Approximate values from a learned model.

Ba2GeO3 (space group Pm) / ML-DFT (r2SCAN) (remark: without LO-TO splitting) / highest-frequency Γ mode without LO–TO splitting: 657 cm-1
CoSn2PdPb2O10 (space group P-1) / ML-r2SCAN+U (remark: without LO-TO splitting) / highest-frequency Γ mode without LO–TO splitting: 680 cm-1
Zr4ZnC2Sb (space group P-6m2) / ML-DFT (r2SCAN) (remark: without LO-TO splitting) / highest-frequency Γ mode without LO–TO splitting: 522 cm-1
Hf4Si5O18 (space group C2/c) / ML-DFT (r2SCAN) (remark: without LO-TO splitting) / highest-frequency Γ mode without LO–TO splitting: 1117 cm-1
La3AlO7 (space group C222_1) / ML-DFT (r2SCAN) (remark: without LO-TO splitting) / highest-frequency Γ mode without LO–TO splitting: 736 cm-1
BaFe6O4(PO4)4 (space group P-1) / ML-hybrid DFT (HSE06) (remark: without LO-TO splitting) / highest-frequency Γ mode without LO–TO splitting: 1154 cm-1
Cu2CdGeTeS3 (space group Cm) / ML-r2SCAN+rVV10 (remark: without LO-TO splitting) / highest-frequency Γ mode without LO–TO splitting: 361 cm-1
Ca(IO3)2 (space group C2/c) / ML-DFT (r2SCAN) (remark: without LO-TO splitting) / highest-frequency Γ mode without LO–TO splitting: 829 cm-1
VSn2 (space group Fddd) / ML-DFT (r2SCAN) (remark: without LO-TO splitting) / highest-frequency Γ mode without LO–TO splitting: 257 cm-1
Rb3Cd2NiF9 (space group P-3m1) / ML-r2SCAN+U (remark: without LO-TO splitting) / highest-frequency Γ mode without LO–TO splitting: 511 cm-1
Mg2CdH3F7 (space group Amm2) / ML-DFT (r2SCAN) (remark: without LO-TO splitting) / highest-frequency Γ mode without LO–TO splitting: 2856 cm-1
CaPtSi2 (space group Cmcm) / ML-DFT (r2SCAN) (remark: without LO-TO splitting) / highest-frequency Γ mode without LO–TO splitting: 393 cm-1
ScP12 (space group Fm-3m) / ML-DFT (r2SCAN) (remark: without LO-TO splitting) / highest-frequency Γ mode without LO–TO splitting: 496 cm-1
BaSr2P2O8 (space group R-3m) / ML-r2SCAN+rVV10 (remark: without LO-TO splitting) / highest-frequency Γ mode without LO–TO splitting: 1059 cm-1
Tl2PdBr2Cl2 (space group P-1) / ML-r2SCAN+rVV10 (remark: without LO-TO splitting) / highest-frequency Γ mode without LO–TO splitting: 299 cm-1
Ag2AlBO4 (space group Pca21) / ML-DFT (r2SCAN) (remark: without LO-TO splitting) / highest-frequency Γ mode without LO–TO splitting: 1000 cm-1